Q: What does ML-r2SCAN give for NbW31 (No. 9)?
A: The shear modulus is 155 GPa.

Task: estimate the ML-HSE06 result for CuB7Te3F22 (No. 61).
Answer: predicted bandgap energy 2.25 eV

Q: What does ML-r2SCAN give for Ba6TiO8 (Fm-3m)?
A: The K_0 is 80 GPa.

Q: What does ML-r2SCAN+rVV10 give for a tetragonal BaAl2Te4(100)/cubic TaN(100) junction (remark: this method failed a lab check)?
A: The ideal work of separation is 0.57 J/m2.